Estimated by a model fitted to DFT

Calculations on substitutional potassium adjacent to substitutional platinum (K_C–Pt_C) in diamond (carbon) with ML-HSE06 yield a pairing energy (> 0 is attractive) for Fermi level at the valence band maximum of 4.06 eV.

With estimated HSE06, we obtain for a lithium atom occupying an indium lattice site adjacent to an oxygen interstitial (Li_In–O_i) in ZB indium phosphide (remark: shallow levels aren't counted) an E(0/-) - E_VBM of 0.45 eV.

With ML-predicted r2SCAN, we obtain for interstitial hydrogen diffusion in lithium tantalate in R3c (rhombohedral, q=-1) a migration barrier of 0.72 eV.

Calculations on a fluorine atom occupying an oxygen lattice site adjacent to a molybdenum atom occupying an aluminum lattice site (F_O–Mo_Al) in θ-alumina with ML-estimated HSE06 yield a pairing energy (> 0 is attractive) for (F_O–Mo_Al)^4+ formed from F_O^+ + Mo_Al^3+ of -1.54 eV.